Estimates, from a fitted model

For each compound: ML-estimated band-gap energy [eV]; ML-estimated thermal conductivity λ [W/(m K)]; ML-estimated volume per atom [Å³]; ML-estimated characteristic Debye temperature [K]
Lu(LaO2)3 5.21 3.3 16.89 359
LaY3WO9 3.62 1.7 13.61 436
H3POSe3 2.94 1.2 18.28 185
LiGaGeS4 3.39 3.1 21.6 304
Cu2ZnSn0.3Si0.7S4 (#82) 2.35 2.2 18.70 339
NaCrTe8Ge3 0.43 0.67 30.2 158
Ga0.878In0.122P0.33Sb0.67 0.92 4.4 26.2 295
YbBr0.7Cl0.3O 3.44 3.2 19.19 232
K3Bi1.96Al0.04F9 (#62) 4.87 0.9 16.23 252
Cs2Gd4Ag4S9 2.34 0.71 24.7 219
NaCuS 1.90 1.5 17.22 323
AlPSe4 2.36 2.1 26.9 187
Ni0.93In0.07O 3.60 12 9.43 564
Mg2.15Zn0.85As2 1.36 2.0 20.7 319
Na0.8Ag0.2AlSe2 2.94 0.9 25.5 204
IO 2.46 2.2 23.6 148
Cd4Si0.05Ge0.95Se6 1.76 1.2 26.6 186
SbSeSi 1.39 2.9 27.2 195
Bi3WO6Cl3 2.99 1.0 17.07 224
EuNa0.01Li0.99Sb 0.78 2.1 26.9 229
Zn(ClO3)2 6.94 1.6 14.31 272
Li2ZrMoO6 3.21 3.1 10.66 516
H6Pt0.9Ni0.1I6O20 2.30 1.2 12.85 250
Al0.85Ga0.15As 2.24 20 22.6 377
Ag2CoO3 0.87 2.8 11.93 262
Rb2Zn3Se4 3.04 1.1 26.9 200
Ti0.02Ge0.98O2 4.66 23 11.73 515
Na2LiP 1.68 2.7 20.4 418
Bi0.85In0.15S2 (#12) 1.18 0.9 24.1 195
ScMg3AgBr10 3.69 0.9 28.3 167
Fe0.66Pt0.34S 0.64 6.5 17.16 276
SrLa2ZnO5 4.75 1.9 14.60 393